According to ML-r2SCAN+rVV10 with HSE06 band edges, Cl$_{O}$ in Ge$_2$Ru$_3$Cl$_{10}$O$_{10}$ in Pmc2$_1$, orthorhombic (remark: further charges may be stable) has a (+1/0) defect level above the top of the valence band of 0.93 eV.
According to ML-DD-RSH-CAM, a vanadium antisite on the Te site in SrV$_2$TeO$_8$ in P2$_1$/c, monoclinic (remark: further charges may be stable) has a (+1/0) defect level above the top of the valence band of 1.30 eV.
According to ML-r2SCAN with HSE06 band edges, Sc$_{Sr}$ in Ba$_2$SrO$_3$ in Immm, orthorhombic (remark: further charges may be stable) has a (+1/0) defect level above the top of the valence band of 3.53 eV.
According to ML-r2SCAN with HSE06 band edges, Vac$_{O}$ in Ti$_2$VO$_5$ in Cc, monoclinic (remark: further charges may be stable) has a (+1/0) defect level above the top of the valence band of 1.04 eV.
At the ML-HSE06 level, Ba$_{Ag}$ in TlAgTe in Pnma, orthorhombic (remark: further charges may be stable) shows a (+1/0) defect level above the top of the valence band of 1.11 eV.
According to ML-r2SCAN+rVV10 with HSE06 band edges, Gd on Zn's site in CdZnTe2 in R3m (remark: further charges may be stable; 4f levels left out) has a (+1/0) defect level above the top of the valence band of 1.66 eV.
According to ML-HSE06, H$_{i}$ in Li$_4$TaNb$_3$O$_{12}$ in R3, rhombohedral (remark: further charges may be stable) has a (+1/0) defect level above the top of the valence band of 4.36 eV.
At the ML-r2SCAN+rVV10 with HSE06 band edges level, Co$_{Ge}$ in Cu$_2$CdGeTe$_2$Se$_2$ in C2, monoclinic (remark: further charges may be stable) shows a (+1/0) defect level above the top of the valence band of 0.17 eV.
According to ML-HSE06, F$_{O}$ in Zn$_2$AlO$_2$N in Cmc2$_1$, orthorhombic (remark: further charges may be stable) has a (+1/0) defect level above the top of the valence band of 3.30 eV.
According to ML-HSE06, Hf$_{La}$ in LaCuOS in P4/nmm, tetragonal (remark: further charges may be stable) has a (+1/0) defect level above the top of the valence band of 1.92 eV.
At the ML-HSE06 level, V$_{Se}$ in Bi$_2$Ag$_2$O$_2$TeSe in P4mm, tetragonal (remark: further charges may be stable) shows a (+1/0) defect level above the top of the valence band of 0.52 eV.
According to ML-r2SCAN with HSE06 band edges, F$_{Si}$ in Cu$_2$SiSeS$_2$ in Imm2, orthorhombic (remark: further charges may be stable) has a (+1/0) defect level above the top of the valence band of 0.24 eV.
At the ML-r2SCAN+rVV10 with HSE06 band edges level, Sb$_{Ge}$ in ordered GeTe$_{0.25}$S$_{0.75}$ in P-1, triclinic (remark: further charges may be stable) shows a (+1/0) defect level above the top of the valence band of 1.01 eV.
According to ML-HSE06, Ge$_{Se}$ in Y$_2$GeSe$_4$ in Fd-3m, cubic (remark: further charges may be stable) has a (+1/0) defect level above the top of the valence band of 0.43 eV.
At the ML-DD-RSH-CAM level, Cl vacancy in Ca(OH)Cl in Pnma (remark: further charges may be stable) shows a (+1/0) defect level above the top of the valence band of 6.77 eV.
According to ML-r2SCAN with HSE06 band edges, F$_{O}$ in β-AgAlO$_2$ (remark: further charges may be stable) has a (+1/0) defect level above the top of the valence band of 2.35 eV.
According to ML-r2SCAN with HSE06 band edges, a scandium-on-calcium antisite (ScCa) in CaAgScTe3 in C2/c, No. 15 (remark: further charges may be stable) has a (+1/0) defect level above the top of the valence band of 0.87 eV.
At the ML-DD-RSH-CAM level, Mn$_{Ti}$ in Ba$_2$Ti$_4$O$_9$F$_2$ in C2/m, monoclinic (remark: further charges may be stable) shows a (+1/0) defect level above the top of the valence band of 0.93 eV.
At the ML-r2SCAN with HSE06 band edges level, F on O's site in MgZnO2 in Pmc21 (remark: further charges may be stable) shows a (+1/0) defect level above the top of the valence band of 3.79 eV.
According to ML-HSE06, Pd on Se's site in Y2OSe2 in P4/nmm (remark: further charges may be stable) has a (+1/0) defect level above the top of the valence band of 0.80 eV.
At the ML-HSE06 level, Li$_{i}$ in Sr$_3$(PO$_4$)$_2$ in R-3m, rhombohedral (remark: further charges may be stable) shows a (+1/0) defect level above the top of the valence band of 6.68 eV.
At the ML-HSE06 level, Al$_{i}$ in Sr$_3$Al$_3$As$_5$ in R-3c, rhombohedral (remark: further charges may be stable) shows a (+1/0) defect level above the top of the valence band of 1.46 eV.
At the ML-r2SCAN with HSE06 band edges level, S$_{N}$ in Ba(N$_3$)$_2$ in P2$_1$/m, monoclinic (remark: further charges may be stable) shows a (+1/0) defect level above the top of the valence band of 2.09 eV.
According to ML-HSE06, Ta on Zr's site in YZrCr4SbO12 in P-31c (remark: further charges may be stable) has a (+1/0) defect level above the top of the valence band of 3.43 eV.
According to ML-HSE06, N on S's site in LaPS4 in I41/acd (remark: further charges may be stable) has a (+1/0) defect level above the top of the valence band of 0.54 eV.
At the ML-r2SCAN with HSE06 band edges level, Zr$_{La}$ in La$_6$TeO$_{12}$ in R-3, rhombohedral (remark: further charges may be stable) shows a (+1/0) defect level above the top of the valence band of 3.45 eV.
At the ML-r2SCAN with HSE06 band edges level, Mg$_{Cu}$ in SrCuSeF in P4/nmm, tetragonal (remark: further charges may be stable) shows a (+1/0) defect level above the top of the valence band of 2.36 eV.
According to ML-r2SCAN with HSE06 band edges, I$_{O}$ in GaNbO$_4$ in C2/m, monoclinic (remark: further charges may be stable) has a (+1/0) defect level above the top of the valence band of 4.03 eV.
According to ML-r2SCAN with HSE06 band edges, Tm on Cu's site in Cu2Ga2TeS3 in C2 (remark: further charges may be stable; 4f levels left out) has a (+1/0) defect level above the top of the valence band of 1.40 eV.
At the ML-HSE06 level, C$_{O}$ in Ba$_8$In$_8$O$_{19}$ in Cm, monoclinic (remark: further charges may be stable) shows a (+1/0) defect level above the top of the valence band of 1.96 eV.
At the ML-r2SCAN with HSE06 band edges level, Cl$_{O}$ in Ca$_5$Cd$_3$O$_8$ in R-3m, rhombohedral (remark: further charges may be stable) shows a (+1/0) defect level above the top of the valence band of 3.67 eV.
At the ML-HSE06 level, Al$_{Ba}$ in Ba$_2$AlInSe$_5$ in Cmc2$_1$, orthorhombic (remark: further charges may be stable) shows a (+1/0) defect level above the top of the valence band of 1.79 eV.